# ML estimates for possibly hypothetical materials

formula; space group; theory; estimated band-gap energy [eV]
C10H8O4N6; P-1; ML-HSE06; 3.26
Na2Ce2Co7Bi2H3; P4/mmm; ML-HSE06; 0.00